{"formula": "BaTiO3/BaHf0.5Ti0.5O3 on BaTiSe3(001)", "xc": "an ML model of a dielectric-dependent hybrid with spin–orbit coupling", "remark": "this method failed a lab check", "barrier height for electrons going from BaTiO3 to BaHf0.5Ti0.5O3 [eV]": 0.68}
{"formula": "Pb2MoO5", "sg": "P21/c", "xc": "ML-TASK", "estimated E_gap [eV]": 3.64}
{"formula": "amorphous SiO2–HfO2 dielectric stack incorporating an interlayer of sodium oxide", "xc": "ML-DFT (r2SCAN)", "remark": "a learned potential made the glass; this method failed a lab check; the HfO2 is largely crystalline", "threshold voltage shift [V]": -1.634}
{"formula": "LaGaN2", "sg": "Pna21, No. 33", "case": "T = 300 K", "xc": "ML-DFT (r2SCAN)", "lattice thermal conductivity κ_l in the absence of isotopic disorder [W/m-K]": 4.6}
{"formula": "Al3Sc(111) bonded to B-type pentoxide-type Nb2O5(100)", "xc": "ML-r2SCAN+rVV10 with HSE06 band edges", "Φ_Bn [eV]": 0.32}
{"formula": "HfSiO4(110)/Sr2ZnN2(001) heterointerface, coincidence cell 2", "xc": "ML-r2SCAN+rVV10 with HSE06 band edges", "barrier height for holes going from HfSiO4 to Sr2ZnN2 [eV]": -5.80}
{"formula": "a-As25Ga20S41Te14", "xc": "ML-hybrid DFT (HSE06)", "remark": "a learned potential made the glass", "estimated band gap excluding tail states [eV]": 1.93}
{"formula": "SrP3", "sg": "C2/m", "case": "C on P's site, in the growth that favours it most", "xc": "ML-r2SCAN with HSE06 band edges", "remark": "further charges may be stable", "ΔH_f (E_F = E_VBM + E_g/2) [eV]": 2.01}
{"formula": "BCrOS2", "sg": "Pnma, No. 62", "case": "(1 0 0) surface plane, from the bulk band edges", "xc": "ML-hybrid DFT (HSE06)", "IP [eV]": 6.73}
{"formula": "In0.1875Ga0.8125As0.3125Sb0.6875/In0.1875Al0.8125As0.1875Sb0.8125 interface, strained to InAs0.6875Sb0.3125 (110)", "xc": "ML-HSE06 with spin–orbit coupling", "remark": "this method failed a lab check", "barrier height for holes going from In0.1875Ga0.8125As0.3125Sb0.6875 to In0.1875Al0.8125As0.1875Sb0.8125 [eV]": 0.35}
{"formula": "Ca5Si3/AlN(000-1)", "xc": "ML-r2SCAN with HSE06 band edges", "remark": "this method failed a lab check", "Φ_Bn [eV]": 2.92}
{"formula": "Sr3SnF2", "sg": "Cmcm, No. 63", "xc": "ML-DFT (r2SCAN)", "electronic dielectric constant": 8.6}
{"formula": "LaYCu2Sn4", "sg": "Cmcm, No. 63", "case": "(0 0 1) surface plane", "xc": "ML-DFT (r2SCAN)", "vacuum work function [eV]": 4.12}
{"formula": "In0.1875Ga0.8125As/In0.4375Ga0.5625As0.1875Sb0.8125 on GaP(001)", "xc": "ML-HSE06 with spin–orbit coupling", "remark": "this method failed a lab check", "barrier height for electrons going from In0.1875Ga0.8125As to In0.4375Ga0.5625As0.1875Sb0.8125 [eV]": -0.26}
{"formula": "Mg2IrZn", "sg": "Fm-3m", "xc": "ML-DFT (r2SCAN)", "electron-phonon resistivity at 300 K [uOhm cm]": 9.0}
{"formula": "Nb3FePt2", "sg": "P4/mmm, No. 123", "xc": "ML-DFT (r2SCAN)", "shear modulus G [GPa]": 83}
{"formula": "RbNaTl2I4", "sg": "P2/m, No. 10", "xc": "ML-DFT (r2SCAN)", "direction-averaged phonon thermal conductivity of the isotopically pure crystal at 300 K from the Boltzmann transport equation with r2SCAN [W/m-K]": 0.38}
{"formula": "monolayer PbI2 on Ni(111)", "xc": "ML-r2SCAN+rVV10 with HSE06 band edges", "remark": "this method failed a lab check", "Φ_Bn [eV]": -0.09}
{"formula": "Hf2V3Co", "sg": "P63/mmc", "case": "(10-13) surface", "xc": "ML-DFT (PBEsol)", "vacuum work function [eV]": 3.77}
{"formula": "Mg6Ru7In16", "sg": "Fm-3m, No. 225", "xc": "ML-DFT (r2SCAN)", "average linear thermal expansivity at T = 300 K [ppm/K]": 12.9}
{"formula": "Nb3V3Mo2Ru2", "sg": "C2/m, No. 12", "case": "(1 0 0) surface plane", "xc": "ML-DFT (r2SCAN)", "vacuum work function [eV]": 4.13}
{"formula": "MgSe0.125S0.875/Ge interface, strained to GaAs (001)", "xc": "ML-HSE06 with spin–orbit coupling", "remark": "this method failed a lab check", "barrier height for electrons going from MgS0.875Se0.125 to Ge [eV]": -0.46}
{"formula": "La2O2(TeO3)", "sg": "Aem2, No. 39", "case": "O-site Si", "xc": "ML-hybrid DFT (HSE06)", "remark": "further charges may be stable", "acceptor ionization energy (0/-1) [eV]": 3.12}
{"formula": "Tb4Ti3Cu2Si2O18", "sg": "Pc", "case": "Ti on Tb's site", "xc": "ML-hybrid DFT (HSE06)", "remark": "further charges may be stable; 4f levels left out", "(+1/0) donor level above the valence band [eV]": 2.68}
{"formula": "Fr4Rb2MgTe4", "sg": "P-1, No. 2", "xc": "ML-DFT (r2SCAN)", "electronic dielectric constant": 3.80}
{"formula": "Cd0.4375Zn0.5625Se/Mg0.8125Cd0.1875Se interface, strained to InP (110)", "xc": "ML-HSE06 with spin–orbit coupling", "remark": "this method failed a lab check", "barrier height for holes going from Zn0.5625Cd0.4375Se to Cd0.1875Mg0.8125Se [eV]": 0.61}
{"formula": "Al4SiC4", "sg": "P63cm, No. 185", "case": "migration of the Al vacancy, path: the easiest", "xc": "ML-r2SCAN on a learned potential's paths", "barrier height for migration [eV]": 1.32}
{"formula": "Ca7CdO8", "sg": "Fm-3m, No. 225", "case": "(1 1 0) surface plane", "xc": "ML-RPBE", "E_ads of OH (RPBE) [eV]": 0.33}
{"formula": "a-Al0.73Si0.27O1.515N0.08", "xc": "ML-r2SCAN+rVV10", "remark": "a learned potential made the glass", "E-modulus [GPa]": 135}
{"formula": "ZnSe/Ge0.875Sn0.125 on Si0.25Ge0.75(001)", "xc": "ML-HSE06 with spin–orbit coupling", "remark": "this method failed a lab check", "barrier height for electrons going from ZnSe to Ge0.875Sn0.125 [eV]": -0.15}
{"formula": "a-Al0.9Ge0.1O1.437N0.076", "xc": "ML-DFT (r2SCAN)", "remark": "a learned potential made the glass", "low-frequency dielectric constant": 8.9}
{"formula": "Al0.7Si0.3O0.37N0.86/GaN interface", "xc": "ML-r2SCAN with hybrid band edges", "remark": "a learned potential made the glass; this method failed a lab check", "electron tunneling barrier [eV]": 1.86}